The following values are all machine-learning estimates of the named functional's results, rather than calculations or measurements. Some random noise has been added.

In surrogate r2SCAN, the bulk-to-interface segregation energy associated with the TaNi2Ga/Si(110) interface with the B-on-Si substitution (remark: an idealized interface) is -0.9 eV.
Turning to one Au atom in an interstitial position in the interfacial region of Pd (fcc)/Si(110) (remark: an idealized interface), the surrogate r2SCAN segregation energy amounts to about -3.5 eV.
For the Zn interstitial at the CoSi2/Si(110) interface (remark: an idealized interface), the surrogate r2SCAN interfacial dopant segregation energy is -1.74 eV.
For the best-site segregation energy of a single Mg atom replacing Si at the interface of TiNi2Ga on Si(001) (remark: an idealized interface), surrogate r2SCAN yields -2.26 eV.
Evaluating the best-site segregation energy for Mg substituting for Si at the amorphous Ta0.9Nb0.1O2.5/Si(001) interface (remark: an idealized interface; a learned potential made the glass) with surrogate r2SCAN gives about -2.0 eV.
For Lu on Si(001) with the Te_Si substitutional defect at the interface (remark: an idealized interface), surrogate r2SCAN gives the solute segregation energy (energy with the dopant at its preferred interface site less that with it in the semiconductor) as -3.2 eV.
